Values estimated by a neural network (not first-principles results):

[ML-r2SCAN+rVV10 with HSE06 band edges] monolayer GaTe on Ti(11-20) (remark: this method failed a lab check): φBn = 1.22 eV
[ML-r2SCAN+rVV10 with HSE06 band edges] Re(0001)/ML Sb2Te3 (remark: this method failed a lab check): φBn = -0.36 eV